Predictions of a model fitted to DFT for real and hypothetical materials (not simulated directly):

With ML-r2SCAN+rVV10, we obtain for KAlSb4 [Pnma] a mh* along c of 0.87 m_e. Calculations on Al2InGaBS7 [P3_1] with ML-r2SCAN meta-GGA yield a mh* along c of 4.5 m_e. With ML-r2SCAN meta-GGA, we obtain for the scandium indium oxide ScInO3 [P6_3] a mh* along c of 2.59 m_e. With ML-r2SCAN meta-GGA, we obtain for the strontium zirconium oxide SrZr2O5 [Fddd] a mh* along c of 2.16 m_e.